Note: every value here is a machine-learned estimate of the named method's result; none was calculated or measured. Some random noise has been added.

ML-predicted HSE06 hybrid DFT puts the binding energy (positive if they attract) (between neutral defects) for the complex formed by a Hf-for-Ga substitution and a Sc-for-Ga substitution in beta-gallium sesquioxide (C2/m) at 0.9 eV.
In the ML-predicted HSE06 hybrid DFT description of interstitial Sc next to interstitial Ta in monoclinic HfO2 (P21/c), the E_bind (neutral pair from neutral constituents, positive means attraction) is -0.4 eV.
The value we adopt for the ML-predicted r2SCAN meta-GGA bulk-to-interface transfer energy (dopant energy at the best interface site minus that in the semiconductor) of the S interstitial at the plane of contact between W and Ge(110) (remark: an idealized interface) is -3.9 eV.
For Au on C's site next to Te on C's site in C (Fd-3m), the Eb (neutral defects, isolated defects minus complex) expected from ML-predicted HSE06 hybrid DFT is about 2.04 eV.
Estimated interfacial segregation energy (energy at the preferred interface site, taking the semiconductor interior as zero) for In on the Si sublattice at the boundary between Si(110) and a film of IrSi (MnP type) (remark: an idealized interface) (ML-predicted r2SCAN meta-GGA): -1.29 eV.
In ML-predicted r2SCAN meta-GGA, the segregation energy (energy change on moving the dopant from inside the semiconductor to its most stable interface site) associated with interstitial Pt at the buried interface of Pb-covered Si(111) (remark: an idealized interface) is -1.66 eV.
If ML-predicted r2SCAN meta-GGA is used for Tl(0001) on V-ended VB$_2$(0001) (aluminium diboride structure) with a sheet density of 8.6e14 N atoms per cm² between them (remark: not checked against measurements), the resulting relaxed work of separation (impurity left on the energetically preferred surface) is 0.87 J/m².
The ML-predicted HSE06 hybrid DFT number for the pair binding energy (energy released on pairing) for neutral defects of the Cu–Au complex (Cu_Si–Au_Ge) in zinc-blende Si0.5Ge0.5 (an ordered alloy) is 0.68 eV.
In ML-predicted HSE06 hybrid DFT, the pair binding energy for neutral defects (isolated defects minus complex) associated with Sr substituting for Ge complexed with interstitial C in zinc-blende SiGe (ordered alloy) is 2.07 eV.
ML-predicted HSE06 hybrid DFT puts the stepwise interstitial binding energy for diamond-cubic Ge (Fd3̄m, cubic) containing an interstitial Ti atom attached to a vacant site bordered by three Bi in substitutional positions (remark: all defects neutral) at about 1.84 eV.
System: a pair made of substitutional C and substitutional Te in α-Ge; functional: ML-predicted HSE06 hybrid DFT; pair binding energy (energy released on pairing) for neutral defects: 0.69 eV.
As for interstitial Ag next to interstitial Ag in zinc-blende SiGe (F-43m, an ordered alloy), the binding energy of the complex (neutral pair from neutral constituents, positive if bound) with ML-predicted HSE06 hybrid DFT comes out at 0.7 eV.
